Neural-network predictions for real and hypothetical materials (not first-principles results)

When interstitial Al diffusion in InAl$_{3}$As$_{4}$ [I-42m, tetragonal] (ion charge: 3, path: the easiest) is calculated with ML-r²SCAN+rVV10 on a learned potential's paths, the migration barrier is 1.32 eV.
When K vacancy migration in K$_{2}$UO$_{4}$ (potassium uranate) [I4/mmm, tetragonal] (ion charge: 1, path: the easiest) is calculated with ML-HSE06 on a learned potential's paths, the migration barrier is 0.77 eV.
When Rb migration by the interstitial mechanism in Rb3ReO5 [P-3] (charge: 1, path: the easiest) is calculated with ML-HSE06 on a learned potential's paths, the migration barrier is 0.19 eV.
We ran ML-HSE06 on a learned potential's paths on Pb migration by the vacancy mechanism in Pb4Mg3GeO12 [I4mm] (charge: 2, path: the easiest) and found that its migration barrier is 2.08 eV.